ML estimates for real and hypothetical materials (not calculations)

1. SnTiO4 (P4/mmm): ML-PBE0 ion-clamped dielectric constant 4.91
2. TbCuO2 (R-3m): ML-HSE06 ion-clamped dielectric constant 4.16